Approximate values from a learned model for real and hypothetical materials (not first-principles results)

| formula | space group | system | method | result |
|---|---|---|---|---|
| Rb2Ni3Se4 | Fmmm | at 300 K | ML-r²SCAN+rVV10 | isotopically pure lattice thermal conductivity 2.14 W m⁻¹ K⁻¹ |
| (110)-oriented monoclinic Au3AlGeS5 surface | Cc, No. 9 | - | ML-r2SCAN | IP 5.95 eV |